ML-r2SCAN+rVV10 predicts that R-3m NaYS2(10-14) on Pnma NiSi(001) (remark: this method failed a lab check) has a work of separation of 1.12 J m-2.
ML-HSE06 + SOC predicts that GaSb/InSb grown on GaSb(001) (remark: this method failed a lab check) has a valence-band edge of GaSb above that of InSb of -0.31 eV.
ML-DFT-r2SCAN predicts that W2VNaS6 (No. 193) has a hole effective mass of 1.25 m_e.
ML-r2SCAN+rVV10 with HSE06 band edges gives Imma SiB3(110) on P42/mnm GeO2(110), fit 3 a valence-band edge of SiB3 above that of GeO2 of 2.46 eV.
ML-r2SCAN+rVV10 with HSE06 band edges predicts that β′-TaRu (110) on cubic CdS (110) (remark: this method failed a lab check) has an E_c − E_F at the interface of -0.18 eV.
an ML model of the study of adsorption in HSE06 (starting from r2SCAN's structures) predicts that ZrBi2O (133) (No. 65) has an OH adsorption energy (HSE06) of -0.80 eV.
ML-r2SCAN with HSE06 band edges predicts that a substitutional magnesium impurity at the aluminum site (MgAl) in AlSr2CaO4F (No. 140) (remark: further charges may be stable) has a (0/−) charge transition level above the VBM of 1.37 eV.
an ML model of a dielectric-dependent hybrid + SOC gives LaGa0.25Sc0.75O3/BiScO3 grown on KTa0.5Nb0.5O3(001) (remark: this method failed a lab check) a conduction-band edge of BiScO3 above that of LaGa0.25Sc0.75O3 of -1.95 eV.
ML-DFT-r2SCAN predicts that ordered Hg0.5Zn0.5SiAs1.5P0.5 (No. 7) has a modulus of elasticity in shear of 43.7 GPa.
ML-r2SCAN+rVV10 gives Na3Y3HfTe8 (I41/amd) an estimated band gap of 0.98 eV.
ML-r2SCAN+rVV10 predicts that Be7Mo4MnIrNiN7SeS7Cl6 (0001) (No. 147) has an E_vac − E_VBM of 5.80 eV.
ML-DFT-r2SCAN gives amorphous B27Co56Se17 (remark: a learned potential made the glass; the modulus is about 15% above a fully relaxed glass's) an E of 125 GPa.
ML-DFT-r2SCAN predicts that amorphous Si0.72Sc0.28OxNy (N/(N+O) = 0.4) (remark: a learned potential made the glass) has an estimated E_g including tail states of 3.09 eV.
ML-r2SCAN, quasi-harmonic to first order predicts that MoTaY4N6 (No. 123) has a direction-averaged linear expansion coefficient α_L(300 K) computed with the r2SCAN functional of 8.0 ×10⁻⁶ K⁻¹.
ML-r2SCAN+rVV10 predicts that amorphous Nb0.76Al0.24O2.26 (remark: a learned potential made the glass) has a mass density (ρ) of 4.04 g/cm³.
ML-r2SCAN+rVV10 gives tetragonal ZnSnAs2 (110) on top of hexagonal AlN (11-20), fit 3 (remark: this method failed a lab check) a work of separation of 1.00 J m-2.
ML-r2SCAN on a learned potential's paths gives iron vacancy migration in Pt2Co2Fe (No. 139) (path: the easiest) an activation barrier for hopping of 1.15 eV.
ML-DFT-HSE06 gives Ra4LaSb3O (No. 140) an ε_∞ of 8.2.
ML-DFT-r2SCAN gives ordered Cs0.25Na0.75Al2AgSe4 (1-20) (No. 1) an E_vac − E_VBM of 5.31 eV.
ML-r2SCAN+rVV10 gives the (1-12) surface of C13H10CrO5S (P-1) (from the bulk band edges) an E_vac − E_VBM of 5.28 eV.
ML-r2SCAN+rVV10 predicts that InMg2Si2Ge2P5 (No. 15) has a modulus of elasticity in shear of 36.7 GPa.
ML-r2SCAN+rVV10 predicts that amorphous Ge29Nb22Te34S15 (remark: a learned potential made the glass) has an E of 38.9 GPa.
ML-DFT-HSE06 gives W12ScY7O48 (No. 146) an ε_∞ of 2.64.
ML-DFT-r2SCAN predicts that a CrTi electrode on ZrO2 (remark: a learned potential made the glass) has a W_sep (unrelaxed) of 4.21 J m-2.